Task: estimate the ML-r²SCAN result for Hf$_3$Al$_6$Pd$_2$Rh (space group Amm2, #38).
Answer: N(E$_F$) 0.306 per eV per atom

Task: estimate the ML-r2SCAN+rVV10 result for ordered Ba$_{0.5}$Ca$_{0.5}$Se (space group I4$_1$/amd, #141).
Answer: m$_{dh}$* 1.53 m_0

Q: What does ML-r²SCAN give for TiAuOsAl (space group F-43m)?
A: The elastic constant C$_{44}$ is 96.2 GPa.

Task: estimate the ML-r²SCAN result for YPtMg$_2$ (space group Cmcm, #63).
Answer: T$_{vis}$ of a 10 nm film 29.3 %

Q: What does ML-r²SCAN give for La$_2$CaPdO$_6$ (space group P2$_1$/c, #14) (300 K)?
A: The median speed of heat-carrying phonons is 2.84 km/s.

Q: What does ML-r²SCAN give for Mg3Li9C2P (space group P-3m1)?
A: The interband ε$_2$ at 2 eV is 5.68.

Task: estimate the ML-r2SCAN+rVV10 result for VPo (space group P4/nmm, #129).
Answer: average volume per atom 26.9 A^3/atom

Q: What does ML-r²SCAN give for Ba$_2$PtIn$_2$ (space group C2/m, #12)?
A: The interband ε$_2$ at 1.25 eV is 19.6.